These calculated values have been blurred a little, so none is exact

With approximate HSE06, we obtain for Mg on Al's site next to Zr on Al's site in α-Al2O3 (space group R-3c) a -1/-2 thermodynamic level below the CBM of 0.02 eV.

With approximate HSE06, we obtain for Na on Mg's site next to Sc on Mg's site in B1 MgO (remark: at or just beyond a band edge in HSE06) a transition level below conduction band (0/-1) of 0.12 eV.

Calculations on a nearest-neighbor pair of Si on the Ge site and a Ga_Ge substitution in rutile GeO2 with approximate HSE06 yield a depth of the 0/-1 level below the CBM of 3.61 eV.

Calculations on the first-neighbour pair formed by one Y atom in place of a host Sn atom and substitutional Ga on the Sn site in α-SnO (space group P4/nmm) with approximate HSE06 yield a CBM-referenced depth of ε(+2/0) of 0.07 eV.

With approximate HSE06, we obtain for Ge on Ga's site next to a vacancy of Ga in wurtzite GaN a CBM-referenced depth of ε(0/-1) of 2.15 eV.